At the ML-HSE06 + spin-orbit coupling level, the interface of ZnTe0.375Se0.625 with Al0.5In0.5As (substrate: InP(110)) (remark: this method failed a lab check) shows a valence-band edge of ZnSe0.625Te0.375 above that of In0.5Al0.5As of -0.22 eV.